Machine-learning estimates for known or invented materials:

At the ML-r2SCAN meta-GGA level, Zn8AlSi2 (space group No. 71) shows a least unscreened plasma energy over polarisations of 6.02 eV.
At the ML-r2SCAN meta-GGA level, NaEr3SiPd22Au9 (space group No. 167) shows a least unscreened plasma energy over polarisations of 3.05 eV.